A fitted model's guesses for known or invented materials (not first-principles results)

ML-DFT-r2SCAN run on ZrYNb₂N₄ (P2/m, #10) finished: permittivity at 633 nm (ε2) = 7.7
ML-DFT-r2SCAN run on Sc₂HfO₅ (Pnma, #62) finished: predicted least direct gap = 3.73 eV
ML-DFT-r2SCAN run on Ca₆PtAu (Amm2, #38) (remark: probably metallic, and in good metals electrons carry most of the heat) finished: minimum lattice thermal conductivity = 0.383 W/(m K)
ML-DFT-HSE06 run on Mg₃Sn₄P₆ (P2₁/m, #11) finished: predicted least direct gap = 1.12 eV
ML-r2SCAN+rVV10 run on Ba₆Hf₄Bi₃O₃ (I4₁/acd, #142) finished: permittivity at 633 nm (ε1) = 6.6
ML-r2SCAN shifted to the HSE06 gap run on Pr₂As₂O₇Br₂ (C2/m, #12) finished: efficiency of an ideal solar cell 0.5 μm thick by direct absorption = 0.0 %
ML-r2SCAN + SOC run on Li₃LaY₂MnH₁₆ (I4̄, #82) finished: valence spin splitting = 0.53 meV
ML-r2SCAN+U+rVV10 and HSE06 run on Ac₈MgFe₃F₃₂ (Cm, #8) finished: reflectance below the gap = 0.0445